Estimates for ideal, clean interfaces

When the P4/nmm BaHCl (001)/I4̄ ZnAl₂Te₄ (100) interface is calculated with ML-predicted r2SCAN+rVV10, the ideal work of separation (W_sep) is 0.16 J m-2.

We ran ML-predicted r2SCAN+rVV10 on Pnnm Pd2B(101) on P2/c YTaO4(001) (remark: this method failed a lab check: work of separation) and found that its ideal work of separation (W_sep) is 1.14 J m-2.

When the I4/mmm NbPd₃ (001)/Fm3̄m CaF₂ (110) interface is calculated with ML-predicted r2SCAN+rVV10 (remark: this method failed a lab check: work of separation), the ideal work of separation (W_sep) is 1.04 J m-2.

We ran ML-predicted r2SCAN+rVV10 on Fm-3m Pt(111) on Pmc21 AlGaN2(110) [wurtzite (10-10)] (remark: this method failed a lab check: work of separation) and found that its ideal work of separation (W_sep) is 2.49 J m-2.

We ran ML-predicted r2SCAN+rVV10 on the P6₃/mcm Mn₅Ge₃ (101̄0)/Cmcm NiB (110) interface and found that its ideal work of separation (W_sep) is 2.89 J m-2.

When the I4₁/amd Sn (101)/F4̄3m GaSb (110) interface is calculated with ML-predicted r2SCAN+rVV10 (remark: this method failed a lab check: work of separation), the ideal work of separation (W_sep) is 0.78 J m-2.

When the Fm3̄m Co₂MnGe (110)/Pnma GdScO₃ (001) interface is calculated with ML-predicted r2SCAN+rVV10 (remark: this method failed a lab check: work of separation), the ideal work of separation (W_sep) is 2.1 J m-2.

We ran ML-predicted r2SCAN+rVV10 on the P4/nmm ZrSiS (001)/Fm3̄m AcH₂ (110) interface and found that its ideal work of separation (W_sep) is 1.29 J m-2.

When F-43m HfPdSn(100) on F-43m GaN(100) is calculated with ML-predicted r2SCAN+rVV10, the ideal work of separation (W_sep) is 4.01 J m-2.

When Cu3Au(111) on SiO2(101) (α-cristobalite structure) is calculated with ML-predicted r2SCAN+rVV10 (remark: this method failed a lab check: a work of adhesion's change between two substrates), the separation work is 0.3 J m-2.

When the TiO2-terminated BaTiO₃ (001)/Sc (0001) interface is calculated with ML-predicted r2SCAN+rVV10 (remark: this method failed a lab check: a work of adhesion's change between two substrates), the separation work is 3.17 J m-2.

When the Pnma LaRhO₃ (110)/R3̄m MgB₉N (0001) interface is calculated with ML-predicted r2SCAN+rVV10, the ideal work of separation (W_sep) is 2.5 J m-2.

When the P6̄m2 WN (101̄2)/I4₁/amd Sn (110) interface is calculated with ML-predicted r2SCAN+rVV10, the ideal work of separation (W_sep) is 2.75 J m-2.

When the P4/mmm TiAlN₂ (001) [rock salt (100)]/P6₃/mmc Ti (0001) interface is calculated with ML-predicted r2SCAN+rVV10, the ideal work of separation (W_sep) is 3.74 J m-2.

When the I4/mcm Ta₂Si (211)/Im3̄m Li (110) interface is calculated with ML-predicted r2SCAN+rVV10, the ideal work of separation (W_sep) is 2.14 J m-2.

When the P6₃/mmc Pr (0001)/P6₃/mmc Ti₂AlC (0001) interface is calculated with ML-predicted r2SCAN+rVV10, the ideal work of separation (W_sep) is 2.71 J m-2.

When the Fm3̄m LaN (100)/Pnma CuSbS₂ (001) interface is calculated with ML-predicted r2SCAN+rVV10, the ideal work of separation (W_sep) is 1.12 J m-2.

We ran ML-predicted r2SCAN+rVV10 on the Pm3̄m BaNbO₃ (111)/Fm3̄m Na₂Te (111) interface (remark: this method failed a lab check: work of separation) and found that its ideal work of separation (W_sep) is 0.6 J m-2.

When the Fm3̄m Ag (100)/P4/mmm NbRu (101) interface is calculated with ML-predicted r2SCAN+rVV10, the ideal work of separation (W_sep) is 2.83 J m-2.

We ran ML-predicted r2SCAN+rVV10 on the Pm3̄m HoMg (110)/Pm3̄m FeRh (110) interface and found that its ideal work of separation (W_sep) is 3.09 J m-2.

We ran ML-predicted r2SCAN+rVV10 on the Pnnm Pd₂B (010)/Cmcm Sr₂Ta₂O₇ (010) interface (remark: this method failed a lab check: work of separation) and found that its ideal work of separation (W_sep) is 0.84 J m-2.

When Fm-3m NiSi2(110) on P4/mbm Ta3B2(100) is calculated with ML-predicted r2SCAN+rVV10, the ideal work of separation (W_sep) is 3.56 J m-2.

When the Pnma Ru₄Si₃ (001)/I4/mmm ZrAl₃ (001) interface is calculated with ML-predicted r2SCAN+rVV10, the ideal work of separation (W_sep) is 3.71 J m-2.

We ran ML-predicted r2SCAN+rVV10 on the Fm3̄m LaBi (100)/R3̄m CuAlO₂ (112̄0) interface (remark: this method failed a lab check: work of separation) and found that its ideal work of separation (W_sep) is 1.33 J m-2.